Predictions of a model fitted to DFT for known or invented materials (not first-principles results):

MgSb₂S₄ [No. 166], magnesium-on-antimony antisite defect (Mg_Sb), Δμ at the growth limit of lowest defect ΔHf by ML-r2SCAN+rVV10 with HSE06 band edges (remark: further charges may be stable) => energy of defect formation with the Fermi level at the gap centre -0.1 eV
ordered Ga₁.₇₅Al₀.₂₅O₃ [No. 2], chlorine interstitial (Clᵢ) by an ML model of the study of a defect (r2SCAN, against HSE06's band edges) (remark: further charges may be stable) => ΔEf of the defect at midgap under optimal growth conditions for its formation 5.5 eV
Pb₂SbI [No. 166], thallium interstitial (Tlᵢ) by an ML model of the study of a defect (r2SCAN+rVV10, against HSE06's band edges) (remark: further charges may be stable) => ΔEf of the defect at midgap under optimal growth conditions for its formation 1.7 eV
SnMgBa₂Te₄ [No. 121], aluminum at the tin position (Al_Sn) by an ML model of the study of a defect (r2SCAN+rVV10, against HSE06's band edges) (remark: further charges may be stable) => ΔEf of the defect at midgap under optimal growth conditions for its formation 0.7 eV